Estimated by a model fitted to DFT

ML-HSE06 run on rutile SnO2, La_Sn substitution paired with a Sn atom at an interstitial site (remark: shallow levels aren't counted) finished: transition level above valence band (+3/+1) = 2.51 eV
estimated HSE06 run on zinc-blende GaSb, aluminum replacing a gallium atom next to substitutional oxygen on the antimony sublattice (remark: shallow levels aren't counted) finished: location of ε(+1/-1) above the valence band edge = 0.36 eV
ML-HSE06 run on wurtzite GaN, Ta substituting for Ga adjacent to the N vacancy (remark: shallow levels aren't counted) finished: ε(0/-1) − E_V = 3.11 eV
ML-HSE06 run on bulk 2H-WSe2, Ti on W's site next to interstitial H (remark: shallow levels aren't counted) finished: ε(0/-1) referenced to the valence band edge = 0.25 eV
ML-estimated HSE06 run on 4H-SiC, first-neighbour pair formed by interstitial Cl and one Ti atom in place of a host Si atom (remark: shallow levels aren't counted) finished: (0/-1) level measured from the valence band maximum = 2.5 eV
surrogate HSE06 run on polar orthorhombic HfO2, K_Hf-Na_i complex (remark: shallow levels aren't counted) finished: transition level above valence band (+2/+1) = 0.84 eV
ML-predicted HSE06 run on Si2N2O [Cmc21], extra Mn atom between lattice sites in the first coordination shell of the Te_N substitutional defect (remark: shallow levels aren't counted) finished: ε(-1/-2) − E_V = 6.25 eV
ML-predicted HSE06 run on zircon, ZrSiO4, S on O's site next to interstitial Co (remark: shallow levels aren't counted) finished: E(+3/+2) − E_VBM = 1.11 eV
ML-predicted HSE06 run on β-Ga2O3, sulfur atom occupying an oxygen site beside silver in place of one gallium atom (remark: shallow levels aren't counted) finished: position of the +4/+2 level above the VBM = 1.62 eV
ML-predicted HSE06 run on β-Si3N4, Hf_Si-K_i complex (remark: shallow levels aren't counted) finished: transition level above valence band (-1/-2) = 5.67 eV
ML-predicted HSE06 run on rock-salt MgO, complex of F at an O site and substitutional Te on the O sublattice (remark: shallow levels aren't counted) finished: ε(+2/+1) − E_V = 1.19 eV
ML-HSE06 run on zinc-blende GaAs, C-on-Ga substitution directly beside interstitial H (remark: shallow levels aren't counted) finished: transition level for +2/0 relative to the VBM = 0.25 eV